Estimated by a model fitted to DFT

Q: What does surrogate r2SCAN+rVV10 give for Co2MnGe(111)/TaN(10-10) (P-6m2)?
A: The interfacial work of separation is 3 J/m^2.

Task: estimate the surrogate r2SCAN+rVV10 result for ThRh3(110)/Li3TaO4(001) (remark: this method failed a lab check: work of separation).
Answer: interfacial work of separation 1.7 J/m^2

Task: estimate the surrogate r2SCAN+rVV10 result for SiTe2(0001)/Y2Si2O7(110) (remark: this method failed a lab check: work of separation).
Answer: interfacial work of separation 0.4 J/m^2

Q: What does surrogate r2SCAN+rVV10 give for Pt2Te3(0001)/HfRu(111)?
A: The interfacial work of separation is 2.2 J/m^2.